These calculated values have been blurred a little, so none is exact.

Applied to Ge/Al0.1875Ga0.8125As0.5625P0.4375 on GaAs(110) (remark: this method failed a lab check: barrier for electrons), approximate HSE06 + spin-orbit coupling gives the ΔEc (Al0.1875Ga0.8125As0.5625P0.4375 relative to Ge) as about 0.21 eV.
At the approximate dielectric-dependent hybrid + spin-orbit coupling level, the ΔEc (PbSnO3 relative to LaAl0.25Lu0.75O3) for LaAl0.25Lu0.75O3/PbSnO3 on PbSnO3(001) (remark: this method failed a lab check: barrier for electrons) is -3.33 eV.
The predicted ΔEc (Al0.75Ga0.25N relative to In0.0625Al0.9375N) for In0.0625Al0.9375N/Al0.75Ga0.25N on GaN(0001), using approximate HSE06 + spin-orbit coupling, is -0.13 eV.
Estimated ΔEc (In0.0625Al0.9375Sb relative to In0.5Ga0.5Sb) for the InGaSb (In fraction 0.5)/InAlSb (In fraction 0.0625) heterojunction, pseudomorphic on GaSb(001) (approximate HSE06 + spin-orbit coupling): about 0.53 eV.
For the HgMgSe (Hg fraction 0.3125)/Hg0.3125Cd0.6875S0.9375Te0.0625 heterojunction, pseudomorphic on ZnSe0.25Te0.75(001), approximate HSE06 + spin-orbit coupling gives the ΔEc (Hg0.3125Cd0.6875S0.9375Te0.0625 relative to Hg0.3125Mg0.6875Se) as -0.46 eV.
Within the approximate HSE06 + spin-orbit coupling approximation, the ΔEc (AlAs0.6875Sb0.3125 relative to In0.9375Al0.0625As) for the InAlAs (In fraction 0.9375)/AlAsSb (Sb fraction 0.3125) heterojunction, pseudomorphic on InP(001) takes the value 1.1 eV.
The approximate HSE06 + spin-orbit coupling data give the ΔEc (Al0.1875Ga0.8125N relative to GaN) for the GaN/AlGaN (Al fraction 0.1875) heterojunction, pseudomorphic on In0.0625Al0.9375N(0001) as about 0.26 eV.
Method: approximate HSE06 + spin-orbit coupling; property: ΔEc (Si0.25Ge0.75 relative to Ge); structure: the Ge/SiGe (Ge fraction 0.75) heterojunction, pseudomorphic on Si(001); value: -0.19 eV.
For the InAlAs (In fraction 0.1875)/Al0.375Ga0.625As0.9375Sb0.0625 heterojunction, pseudomorphic on AlAs(001), the ΔEc (Al0.375Ga0.625As0.9375Sb0.0625 relative to In0.1875Al0.8125As) at the approximate HSE06 + spin-orbit coupling level of theory is -0.02 eV.
For the ΔEc (InAs0.3125Sb0.6875 relative to InAs0.1875Sb0.8125) for the InAsSb (Sb fraction 0.8125)/InAsSb (Sb fraction 0.6875) heterojunction, pseudomorphic on In0.8125Al0.1875Sb(001) (remark: a layer has next to no gap), the approximate HSE06 + spin-orbit coupling value is about -0.19 eV.
Property: ΔEc (InAs0.5P0.5 relative to Cd0.625Mg0.375S0.75Te0.25); system: the Cd0.625Mg0.375S0.75Te0.25/InAsP (P fraction 0.5) heterojunction, pseudomorphic on InP(110) (remark: this method failed a lab check: barrier for electrons); approximate HSE06 + spin-orbit coupling value: about -0.2 eV.
Within approximate HSE06 + spin-orbit coupling, the ΔEc (In0.3125Al0.3125Ga0.375As relative to GaAs) for GaAs/In0.3125Al0.3125Ga0.375As on GaAs(001) comes to about 0.05 eV.
The ΔEc (LaSc0.75Lu0.25O3 relative to SrSnO3) obtained with approximate dielectric-dependent hybrid + spin-orbit coupling for the SrSnO3/LaSc0.75Lu0.25O3 heterojunction, pseudomorphic on SrSnO3(001) (remark: this method failed a lab check: barrier for electrons) is 2.88 eV.
Note that the approximate HSE06 + spin-orbit coupling ΔEc (In0.1875Al0.8125As0.5625P0.4375 relative to In0.125Ga0.875As0.5P0.5) for the In0.125Ga0.875As0.5P0.5/In0.1875Al0.8125As0.5625P0.4375 heterojunction, pseudomorphic on GaAs(001) is about -0.01 eV.
Using approximate HSE06 + spin-orbit coupling, we find that the ΔEc (AlN relative to Al0.0625Ga0.9375N) for Al0.0625Ga0.9375N/AlN on Al0.625Ga0.375N(0001) is 1.4 eV.
